# Surrogate-model predictions for known or invented materials (not first-principles results)

With ML-r2SCAN, we obtain for PuZr6Mn3Nb3Ni (space group Immm) an interband part of Im ε(ω) at a photon energy of 3 eV of 16.4.
With ML-r2SCAN, we obtain for Ca2Cu3O4F2 (space group I4/mmm) a log-log slope of magnetic moment versus volume of 0.06.
With ML-HSE06 + SOC, we obtain for InAs0.8125P0.1875/AlAs0.6875P0.1875Sb0.125 on AlAs(001) a predicted band gap E$_g$ of AlAs$_{0.6875}$P$_{0.1875}$Sb$_{0.125}$ of 1.68 eV.
With ML-r2SCAN+rVV10, we obtain for Bi3B5O12 (space group Pnma) an E$_{coh}$ of 5.90 eV per atom.